Formula  Functional  Remark  Young's modulus E [GPa]
amorphous Zr38Hf31Al16Nb15 oxide  ML-r²SCAN+rVV10  a learned potential made the glass  134
silicon zirconium titanium oxide glass (Si0.49Zr0.29Ti0.22O2)  ML-r²SCAN+rVV10  a learned potential made the glass  83
amorphous Ga66Ti34 oxide  ML-r²SCAN+rVV10  a learned potential made the glass  112
Si0.891C0.109:H glass (36 at.% H, 2.097 g/cc)  ML-r²SCAN+rVV10  a learned potential made the glass  80
amorphous Ge35Sb18Se47  ML-r²SCAN+rVV10  a learned potential made the glass  27.7
Ge–Te–Se–S glass (44 at.% Ge, 36 at.% Te, 13 at.% Se and 7 at.% S)  ML-r²SCAN+rVV10  a learned potential made the glass  26.4
amorphous In49Zn29Co14Si8 oxide  ML-r²SCAN+rVV10  a learned potential made the glass  100
amorphous Ge35As14Sb51  ML-r²SCAN+rVV10  a learned potential made the glass  40.8
Al-Hf-Zr-O-N glass (cation ratio Al:Hf:Zr = 46:38:16, N/(N+O) = 0.5)  ML-r²SCAN+rVV10  a learned potential made the glass  165
Zr-Hf-Al-Si-O-N glass (cation ratio Zr:Hf:Al:Si = 64:16:12:8, N/(N+O) = 0.14)  ML-r²SCAN+rVV10  a learned potential made the glass  142
non-crystalline CoTaHf (atomic ratio Co:Ta:Hf = 80:10:10)  ML-r²SCAN  a learned potential made the glass; the modulus is about 15% above a fully relaxed glass's  156
non-crystalline Fe–Ni–B (63 at.% Fe, 29 at.% Ni and 8 at.% B)  ML-r²SCAN  a learned potential made the glass; the modulus is about 15% above a fully relaxed glass's  143
LaSiMgOx glass (La:Si:Mg = 69:17:14)  ML-r²SCAN+rVV10  a learned potential made the glass  82
amorphous Na53B47 oxide  ML-r²SCAN+rVV10  a learned potential made the glass  38.3
Ag–Te–S glass (36 at.% Ag, 34 at.% Te and 30 at.% S)  ML-r²SCAN+rVV10  a learned potential made the glass  32.0
SiZnSnWOx glass (Si:Zn:Sn:W = 33:27:24:16)  ML-r²SCAN+rVV10  a learned potential made the glass  73
Nb-O-N glass (N/(N+O) = 0.2)  ML-r²SCAN+rVV10  a learned potential made the glass  94
amorphous Co39N39Ge13H9 at 2.636 g/cm³  ML-r²SCAN+rVV10  a learned potential made the glass  178
amorphous La53Nb47 oxide  ML-r²SCAN+rVV10  a learned potential made the glass  77
Si-B-Al-Ca-O-N glass (cation ratio Si:B:Al:Ca = 44:25:20:11, N/(N+O) = 0.29)  ML-r²SCAN+rVV10  a learned potential made the glass  99
Zr–Ge–B glass (30 at.% Zr, 6 at.% Ge and 64 at.% B)  ML-r²SCAN+rVV10  a learned potential made the glass  207
amorphous Fe64Hf21B15  ML-r²SCAN  a learned potential made the glass; the modulus is about 15% above a fully relaxed glass's  140
amorphous Sn89Zn11 oxide  ML-r²SCAN+rVV10  a learned potential made the glass  126
Ta–Al–Te–Se glass (39 at.% Ta, 16 at.% Al, 16 at.% Te and 29 at.% Se)  ML-r²SCAN+rVV10  a learned potential made the glass  64
non-crystalline Fe–Al–B (84 at.% Fe, 5 at.% Al and 11 at.% B)  ML-r²SCAN  a learned potential made the glass; the modulus is about 15% above a fully relaxed glass's  153
non-crystalline Cr–Ta–Ca (41 at.% Cr, 34 at.% Ta and 25 at.% Ca)  ML-r²SCAN  a learned potential made the glass; the modulus is about 15% above a fully relaxed glass's  50.2
InSnAlMgOx glass (In:Sn:Al:Mg = 30:29:24:17)  ML-r²SCAN+rVV10  a learned potential made the glass  125
phosphorus zirconium oxide glass (Zr/(P+Zr) = 0.05)  ML-r²SCAN+rVV10  a learned potential made the glass  58
amorphous C19N20Si46B15 at 2.899 g/cm³  ML-r²SCAN+rVV10  a learned potential made the glass  257
amorphous Ti58Ni35Ge7 oxide  ML-r²SCAN+rVV10  a learned potential made the glass  116
amorphous W50Ir42Ta8  ML-r²SCAN  a learned potential made the glass; the modulus is about 15% above a fully relaxed glass's  218
amorphous C51La49 oxynitride with 20% N  ML-r²SCAN+rVV10  a learned potential made the glass  70